Surrogate-model predictions for possibly hypothetical materials (not calculations).

## rhombohedral V2NbTi16Si2Sb4 (space group R-3m)
ML-DFT-r2SCAN results
minimum plasma frequency: 1.5 eV

## Sc2ZnSi2 (space group P4/mbm)
ML-DFT-r2SCAN results
minimum plasma frequency: 2.8 eV

## trigonal Ca6AuFe (space group P-31m)
ML-r2SCAN+rVV10 results
minimum plasma frequency: 1.9 eV

## rhombohedral Au2CuAlSc4Cs (space group R-3m)
ML-DFT-r2SCAN results
minimum plasma frequency: 1.4 eV

## orthorhombic Sn2Au3Ge (space group Cmc2_1)
ML-DFT-r2SCAN results
minimum plasma frequency: 4.2 eV

## tetragonal Ru4LaHf3 (space group P4/mmm)
ML-DFT-r2SCAN results
minimum plasma frequency: 4.2 eV

## triclinic LaPd7Mg4 (space group P-1)
ML-DFT-r2SCAN results
minimum plasma frequency: 3.6 eV

## orthorhombic SnAl3Sr4 (space group Pmm2)
ML-DFT-r2SCAN results
minimum plasma frequency: 1.3 eV

## tetragonal Rh4Mg2P3 (space group I-4m2)
ML-DFT-r2SCAN results
minimum plasma frequency: 2.1 eV

## Hf3Be10Tl2Zn3 (space group R-3m)
ML-r2SCAN+rVV10 results
minimum plasma frequency: 2.8 eV

## monoclinic ReCr3B8 (space group Pm)
ML-DFT-r2SCAN results
minimum plasma frequency: 2.0 eV

## hexagonal W4In3SrN7 (space group P6_3/mmc)
ML-DFT-r2SCAN results
minimum plasma frequency: 1.0 eV